Values estimated by a neural network for possibly hypothetical materials (not first-principles results)

Formula & Space group & System & Theory & Remark & Result \\
\hline
Sc$_{5}$InNi$_{2}$Pd$_{8}$ & P4/mmm & neutral Pd vacancy & ML-DFT-r2SCAN & - & change of the net moment by a vacancy 0.001 μB \\
ScAg$_{2}$Ga$_{2}$ & R$\bar{3}$m & - & ML-DFT-r2SCAN & - & daylight through a 10 nm film 25.3 % \\
LaZnSbO & P4/nmm & interstitial H & ML-r2SCAN, against HSE06's band edges & - & defect's deepest level, from the nearer band edge 0.162 eV \\
Sc₂Pt₃AuNd₄ & P4̄m2 & - & ML-DFT-r2SCAN & probably metallic, and in good metals electrons carry most of the heat & minimum lattice thermal conductivity 0.411 W/(m K) \\
Zr4GeAg & P4/mcc & - & ML-DFT-r2SCAN & - & interband ε2 (1.25 eV) 30.1 \\
La$_{2}$Sn$_{4}$Pd$_{2}$PtAu & P$\bar{4}$m2 & - & ML-DFT-r2SCAN & - & predicted band gap with spin-orbit coupling 0.00 eV \\
Sr$_{6}$NiIn$_{2}$As & I$\bar{4}$m2 & - & ML-DFT-r2SCAN & - & elastic constant (C12) 18 GPa \\
YO2Ba6 & P6/mmm & - & ML-DFT-r2SCAN & - & states at Fermi level 0.73 per eV per atom \\
MgBeTe2 & R3m & - & ML-HSEsol & - & predicted least direct gap 3.01 eV \\
TiMn2Al5 & P4/mmm & - & ML-DFT-r2SCAN & - & lowest plasma frequency 2.82 eV \\
Ho$_{2}$Bi$_{5}$ & P2$_{1}$/m & - & ML-r2SCAN+rVV10 & - & interband ε2 (2 eV) 27.5 \\
Sc$_{4}$Al$_{4}$Se$_{9}$S$_{3}$ & C2/c & - & ML-DFT-r2SCAN & - & electron mass (along c) 2.48 m_e \\
Ta (110)/BaZrO$_{3}$ (100) stack & - & - & ML-r2SCAN+rVV10 with HSE06 band edges & this method failed a lab check & hole barrier 3.87 eV \\
LiBaAs & P$\bar{6}$m2 & Ge-on-As substitution, growth conditions giving the lowest defect formation energy & ML-r2SCAN+rVV10 with HSE06 band edges & further charges may be stable & formation energy with Fermi level at valence band top (charge -1) 1.39 eV \\
TlCl & Cmcm & - & ML-r2SCAN+rVV10 and r2SCAN & - & total infrared intensity 345 km/mol \\
YBiOSe2 & P-1 & - & ML-r2SCAN+rVV10 & - & Debye temperature of the mean phonon frequency 336 K \\